# Predictions of a model fitted to DFT

## K3NaSn3Se8 [P4/nbm]
ML-r2SCAN+rVV10 results
cohesive energy: 3.33 eV/atom

## InZn2Sc3 [P4/mmm, no. 123]
ML-r2SCAN meta-GGA results
least unscreened plasma energy over polarisations: 3.11 eV